According to ML-r2SCAN meta-GGA, Ag2ZnZr (space group F-43m) has a plasma frequency of 3.93 eV.
According to ML-r²SCAN and r²SCAN+rVV10, AgAsNa2 (space group Cmcm) has a static permittivity of 15.3.
At the ML-HSE06 hybrid DFT level, Ca2OTe (space group Cmcm) shows an electronic permittivity of 4.96.
At the ML-r²SCAN+rVV10 level, the (210) face of CuGa2La3 (space group Pnma) shows a surface energy of 1.05 J/m².
At the ML-HSE06 hybrid DFT level, CuNa3P4 (space group P-4m2) shows an estimated band gap of 0.85 eV.
At the ML-r2SCAN meta-GGA level, GePd4Sb3 (space group R3) shows a shear modulus of 26.7 GPa.
At the ML-r²SCAN+U and PBEsol+U level, C5H12MnN2O9 (space group P-1) shows a static permittivity of 5.24.
At the ML-r2SCAN meta-GGA level, a neutral N vacancy in In2RbN (space group P63/mmc) (N-rich) shows a defect formation energy of 1.38 eV.
According to ML-RPBE, the (301) face of Rh4Tl3 (space group I4/mmm) has a work function of 4.05 eV.
According to ML-r²SCAN, from the Fermi surface, Cs2N3 (space group P-3m1) has a mean plasma frequency of 1.66 eV.
According to ML-r2SCAN meta-GGA, amorphous Al47Si43Ti10 oxide (remark: a learned potential made the glass) has a formation energy of -3.02 eV/atom.
According to ML-r2SCAN meta-GGA, Pd3Se2Y2 (space group C2/m) has a plasma frequency of 2.44 eV.
At the ML-G0W0 with spin-orbit coupling level, Ba2Cu3LuO6 (space group P4/mmm) shows an estimated band gap of 1.87 eV.
At the ML-r2SCAN meta-GGA level, a neutral platinum vacancy defect (Vac_Pt) in O4PtSn (space group Pnma) (under platinum-rich conditions) shows a defect formation energy of 6.93 eV.
According to ML-r²SCAN+rVV10, the (100) face of I12Na2Tl (space group P21/c) (from the bulk band edges) has an ionization potential of 6.17 eV.
According to ML-r²SCAN+rVV10 with HSE06 band edges, monolayer GeS on Ag(110) (remark: this method failed a lab check) has an electron barrier of 0.79 eV.
According to ML-r2SCAN meta-GGA, GeO5RbSb (space group P-1) has a hole mass of 5.7 m_e.
At the ML-r2SCAN meta-GGA level, Ag2GeO4Sr (space group I222) shows a mean electron mass of 0.36 electron masses.
At the ML-r²SCAN+rVV10 level, amorphous W67Si33 oxide (remark: a learned potential made the glass) shows a Young's modulus of 40.7 GPa.
At the ML-r²SCAN+rVV10 level, AlF4H4N (space group I4/mcm) shows a mean electron mass of 0.54 electron masses.
At the ML-HSE06 with spin–orbit coupling level, the interface of ZnxCd1−xS (x = 0.5) with InxGa1−xAs (x = 0.5) (substrate: Cd0.625Mg0.375S(110)) (remark: this method failed a lab check) shows an electron barrier from the first layer into the second of -0.11 eV.
According to ML-HSE06 hybrid DFT, a substitutional aluminum impurity at the magnesium site (Al_Mg) in Cu2MgSSiTe3 (space group Cm) (remark: further charges may be stable) has a transition level above valence band (+1/0) of 1.42 eV.
According to ML-r2SCAN meta-GGA, a dilute Ga solute in Rh (space group Fm-3m) has a heat of solution from its element of -1.23 eV.
According to ML-r²SCAN+rVV10, monolayer BiOCl on Tl(10-10) has a unrelaxed work of separation of 0.30 J/m².